Surrogate-model predictions

- rutile GeO2 (P42/mnm), In on Ge's site next to Se on O's site: surrogate DFT-HSE06 binding energy E$_b$ for (In$_{Ge}$–Se$_{O}$)$^{•}$ from In$_{Ge}$′ + Se$_{O}^{••}$ (isolated defects minus complex) 1.09 eV
- 3C-SiC (F-43m), Ga on C's site next to N on C's site: estimated DFT-HSE06 binding energy E$_b$ for (Ga$_{C}$–N$_{C}$)$^{•}$ from Ga$_{C}^{×}$ + N$_{C}^{•}$ (isolated defects minus complex) 0.36 eV
- AlN (aluminum nitride), Ga$_{Al}$–K$_{i}$ complex: surrogate DFT-HSE06 binding energy E$_b$ for p-type limit, E$_F$ = E$_v$ (isolated defects minus complex) 0.1 eV
- θ-alumina, Na$_{Al}$–S$_{O}$ complex: ML-estimated DFT-HSE06 binding energy E$_b$ for (Na$_{Al}$–S$_{O}$)′′ from Na$_{Al}$′′ + S$_{O}^{×}$ (isolated defects minus complex) 0.36 eV
- GaAs (gallium arsenide), B$_{Ga}$–C$_{Ga}$ complex: ML-estimated DFT-HSE06 binding energy E$_b$ for (B$_{Ga}$–C$_{Ga}$)′ from B$_{Ga}^{×}$ + C$_{Ga}$′ (isolated defects minus complex) 0.03 eV
- 2H-MoS2 (P63/mmc), Hf on Mo's site next to a vacancy of S: ML-estimated DFT-HSE06 binding energy E$_b$ for (Hf$_{Mo}$–V$_{S}$)′′ from Hf$_{Mo}$′′ + V$_{S}^{×}$ (isolated defects minus complex) 0.32 eV
- monoclinic hafnium oxide, In$_{Hf}$–Nb$_{Hf}$ complex: ML-predicted DFT-HSE06 binding energy E$_b$ for Fermi level at the host's own trapped hole's level (isolated defects minus complex) -0.12 eV
- zinc-blende SiGe (F-43m), Zn on Si's site next to interstitial C, an ordered alloy: ML-estimated DFT-HSE06 binding energy E$_b$ for (Zn$_{Si}$–C$_{i}$)′′ from Zn$_{Si}$′′ + C$_{i}^{×}$ (isolated defects minus complex) 0.52 eV
- β-gallium oxide, Ge$_{Ga}$–Zn$_{Ga}$ complex: surrogate DFT-HSE06 binding energy E$_b$ for (Ge$_{Ga}$–Zn$_{Ga}$)$^{×}$ from Ge$_{Ga}^{•}$ + Zn$_{Ga}$′ (isolated defects minus complex) 0.52 eV
- cubic C (carbon) (Fd$\bar{3}$m), Li$_{i}$–Mn$_{i}$ complex: ML-predicted DFT-HSE06 binding energy E$_b$ for (Li$_{i}$–Mn$_{i}$)$^{•}$ from Li$_{i}^{•}$ + Mn$_{i}^{×}$ (isolated defects minus complex) 1.92 eV
- diamond cubic Si (Fd-3m), Be on Si's site next to interstitial Fe: ML-estimated DFT-HSE06 binding energy E$_b$ for n-type limit, E$_F$ = E$_c$ (isolated defects minus complex) 0.79 eV
- monoclinic HfZrO$_4$ (HZO) (Pc), P$_{O}$–Na$_{i}$ complex, alloy with ordered site occupancy: surrogate DFT-HSE06 binding energy E$_b$ for (P$_{O}$–Na$_{i}$)$^{••••••}$ from P$_{O}^{•••••}$ + Na$_{i}^{•}$ (isolated defects minus complex) -0.39 eV
- cubic Sc2O3 (Ia-3), Hf on Sc's site next to Zn on Sc's site: surrogate DFT-HSE06 binding energy E$_b$ for (Hf$_{Sc}$–Zn$_{Sc}$)$^{•}$ from Hf$_{Sc}^{•}$ + Zn$_{Sc}^{×}$ (isolated defects minus complex) 0.18 eV
- m-zirconia, As$_{O}$–Li$_{Zr}$ complex: ML-DFT-HSE06 binding energy E$_b$ for neutral defects (isolated defects minus complex) 6.19 eV
- tungstenite (tungsten disulfide) (P6$_3$/mmc), Se$_{S}$–Sr$_{W}$ complex: surrogate DFT-HSE06 binding energy E$_b$ for (Se$_{S}$–Sr$_{W}$)$^{×}$ from Se$_{S}^{×}$ + Sr$_{W}^{×}$ (isolated defects minus complex) 0.21 eV
- GaP (gallium phosphide), Y$_{Ga}$–Co$_{i}$ complex: ML-estimated DFT-HSE06 binding energy E$_b$ for (Y$_{Ga}$–Co$_{i}$)$^{•}$ from Y$_{Ga}^{×}$ + Co$_{i}^{•}$ (isolated defects minus complex) 0.22 eV
- α-SnO (P4/nmm), Cd on Sn's site next to interstitial Co: ML-DFT-HSE06 binding energy E$_b$ for E$_F$ = E$_v$ + E$_g$/2 (isolated defects minus complex) 1.17 eV
- h-BN (P63/mmc), Cu on B's site next to Se on N's site: ML-estimated DFT-HSE06 binding energy E$_b$ for n-type limit, E$_F$ = E$_c$ (isolated defects minus complex) 2.27 eV
- anatase TiO2 (I41/amd), Hf on Ti's site next to interstitial F: ML-estimated DFT-HSE06 binding energy E$_b$ for (Hf$_{Ti}$–F$_{i}$)′ from Hf$_{Ti}^{×}$ + F$_{i}$′ (isolated defects minus complex) 0.1 eV
- GaN (gallium nitride), C$_{N}$–Ni$_{i}$ complex: surrogate DFT-HSE06 binding energy E$_b$ for neutral defects (isolated defects minus complex) 2.12 eV
- zircon-type hafnium silicate, Lu$_{Hf}$–Na$_{i}$ complex: surrogate DFT-HSE06 binding energy E$_b$ for neutral defects (isolated defects minus complex) 7 eV
- hexagonal La2O3 (P-3m1), interstitial C next to interstitial C: ML-DFT-HSE06 binding energy E$_b$ for (C$_{i}$–C$_{i}$)$^{••}$ from C$_{i}^{×}$ + C$_{i}^{••}$ (isolated defects minus complex) 2.27 eV